Machine-learning estimates, not calculations

{"compound": "HfO2", "space_group": "Pca21", "system": "C on O's site next to W on Hf's site", "method": "ML-estimated DFT-HSE06", "remark": "shallow levels aren't counted", "(+8/+6) CTL above the VBM [eV]": 1.6}
{"compound": "4H-SiC", "system": "nearest-neighbor In_C–Be_C pair", "method": "ML-predicted DFT-HSE06", "binding energy (isolated defects minus complex) for neutral pair from neutral constituents [eV]": 2.15}
{"compound": "C-type Sc2O3", "system": "nearest-neighbor Cl_i–F_O pair", "method": "surrogate DFT-HSE06", "remark": "shallow levels aren't counted", "(+3/+2) CTL above the VBM [eV]": 0.14}
{"compound": "diamond cubic Si", "space_group": "Fd-3m", "system": "nearest-neighbor Mn_i–C_Si pair", "method": "ML-predicted DFT-HSE06", "binding energy (isolated defects minus complex) for (C_Si-Mn_i)[0] formed from C_Si[0] + Mn_i[0] [eV]": 0.19}
{"compound": "h-BN", "space_group": "P63/mmc", "system": "Mg on B's site next to interstitial Cl", "method": "ML-predicted DFT-HSE06", "remark": "shallow levels aren't counted", "(+2/+1) CTL above the VBM [eV]": 0.07}
{"compound": "α-quartz SiO2", "system": "nearest-neighbor Nb_Si–Cd_Si pair", "method": "ML-estimated DFT-HSE06", "remark": "shallow levels aren't counted", "(-2/-3) CTL above the VBM [eV]": 7.6}
{"compound": "wurtzite GaN", "space_group": "P63mc", "system": "Cd on Ga's site next to Mo on Ga's site", "method": "estimated DFT-HSE06", "remark": "shallow levels aren't counted", "(+1/0) CTL above the VBM [eV]": 2.01}
{"compound": "wurtzite AlN", "space_group": "P63mc", "system": "Cd on Al's site next to interstitial Mn", "method": "ML-estimated DFT-HSE06", "binding energy (isolated defects minus complex) for (Cd_Al-Mn_i)[0] formed from Cd_Al[-1] + Mn_i[+1] [eV]": 0.98}